These calculated values have been blurred a little, so none is exact.

In the approximate HSE06 description of the O_N–O_N complex in h-BN (#194), the (0/-1) acceptor level above the valence band is 4.9 eV.
This section concerns Mg on Si's site next to Sc on Si's site in 4H-SiC (P63mc), whose (0/-1) acceptor level above the valence band in approximate HSE06 is 0.75 eV.
Estimated (+1/0) donor level above the valence band for a vacancy of Al next to a vacancy of As in zinc-blende AlAs (F-43m) (approximate r2SCAN): about 0.26 eV.
The predicted (+5/+3) transition level above the valence band for the La_Hf–C_O complex in monoclinic HfO2 (remark: the host may rearrange around C_O–La_Hf(+5); C_O–La_Hf(+5) may not be converged), using approximate HSE06, is about 1.63 eV.
Checked the approximate HSE06 (-2/-4) transition level above the valence band for the v_O–v_O complex in α-Al2O3 (#167) (remark: v_O–v_O(-4) may not be converged; the host may rearrange around v_O–v_O(-4)) and got 8.2 eV.
We report the approximate HSE06 (0/-1) acceptor level above the valence band for the v_C–Sc_Si complex in 4H-SiC as about 1.98 eV.
When the S_N–Mg_Al complex in wurtzite AlN (#186) (remark: at or just beyond a band edge in HSE06) is treated with approximate r2SCAN, the (0/-1) acceptor level above the valence band is about 5.30 eV.
Note on the N_i–Ga_Al complex in w-AlN: (+2/+1) double donor level above the valence band with approximate r2SCAN is 0.03 eV.
Result for the C_i–B_Si complex in diamond cubic Si (#227), approximate HSE06 level, (0/-1) acceptor level above the valence band: 0.7 eV.
[approximate PBE0] The (+2/+1) double donor level above the valence band for the Hf_Ga–C_O complex in β-Ga2O3 (#12) (remark: the host may rearrange around C_O–Hf_Ga(+2)) is 2.50 eV.
The approximate PBE0 result for the (+1/0) donor level above the valence band of Cu_Zn in wurtzite ZnO (#186) is about 0.89 eV.
We report the approximate r2SCAN (0/-1) acceptor level above the valence band for the N_Si–B_Si complex in Si-I as 0.79 eV.
The approximate r2SCAN value of the (-3/-4) transition level above the valence band for the v_Al–Mg_Al complex in w-AlN (remark: Mg_Al–v_Al(-4) may not be converged; Mg_Al–v_Al can rearrange into a lower defect) is about 3.3 eV.
